{"formula": "VSiAs3Ru12", "sg": "P-3", "xc": "ML-r2SCAN", "plasma energy ħω_p [eV]": 2.93}
{"formula": "ZrTaIn", "sg": "#164", "xc": "ML-r2SCAN+rVV10", "G-modulus [GPa]": 46.8}
{"formula": "LaAl0.5Y0.5O3/BaZr0.75Sn0.25O3 on PbSnO3(001)", "xc": "an ML model of a dielectric-dependent hybrid + SOC", "remark": "this method failed a lab check", "ΔEv (LaAl0.5Y0.5O3 relative to BaZr0.75Sn0.25O3) [eV]": 0.43}
{"formula": "BH2C2NF4", "sg": "#146", "xc": "ML-DD-RSH-CAM with spin-orbit coupling", "estimated E_gap [eV]": 11.04}
{"formula": "Ba2PdF6(100) [Cmce]/KI(110) [Fm-3m]", "xc": "ML-r2SCAN+rVV10 with HSE06 band edges", "ΔEv (Ba2PdF6 relative to KI) [eV]": -1.27}
{"formula": "Rh(111)/monolayer WSSe (Se side down)", "xc": "ML-r2SCAN+rVV10", "unrelaxed separation energy per unit area [J/m2]": 1.23}
{"formula": "NaBaLaSiO5", "sg": "#4", "case": "(10-1) facet", "xc": "ML-r2SCAN", "surface energy per unit area [J/m2]": 0.83}
{"formula": "amorphous Zr37Si27Fe21B15 oxide", "xc": "ML-r2SCAN+rVV10", "remark": "a learned potential made the glass", "density (d) [g/cm³]": 3.97}
{"formula": "As2O5", "sg": "P21/m", "case": "As vacancy", "xc": "ML-HSE06", "remark": "further charges may be stable", "(+1/0) CTL above the VBM [eV]": 1.69}
{"formula": "Hg0.25Zn0.75Se0.625Te0.375/In0.8125Al0.1875As0.5625Sb0.4375, pseudomorphic on InSb(001)", "xc": "ML-HSE06 + SOC", "remark": "this method failed a lab check", "ΔEv (Hg0.25Zn0.75Se0.625Te0.375 relative to In0.8125Al0.1875As0.5625Sb0.4375) [eV]": -0.24}
{"formula": "TiGe2O6", "sg": "P42/mnm", "xc": "ML-r2SCAN", "estimated E_gap [eV]": 2.05}
{"formula": "C17H14FIO2S", "sg": "#2", "xc": "ML-HSE06", "estimated E_gap [eV]": 3.95}
{"formula": "Rh(110)/monolayer PtS2", "xc": "ML-r2SCAN+rVV10", "unrelaxed separation energy per unit area [J/m2]": 2.28}
{"formula": "NiCoTe3O8", "sg": "#5", "xc": "ML-r2SCAN+U", "effective mass of holes [m₀]": 9.5}
{"formula": "amorphous P6Se62Ge32", "xc": "ML-r2SCAN with HSE06's shift", "remark": "a learned potential made the glass; this method failed a lab check", "estimated optical gap E_opt from Tauc extrapolation [eV]": 1.50}
{"formula": "ZrSnTe", "sg": "#139", "case": "(301) facet", "xc": "an ML model of the study of adsorption in HSE06+D4 (starting from r2SCAN+rVV10's structures)", "energy change on sulfur adsorption using the HSE06 hybrid functional with Grimme's D4 dispersion [eV]": -1.39}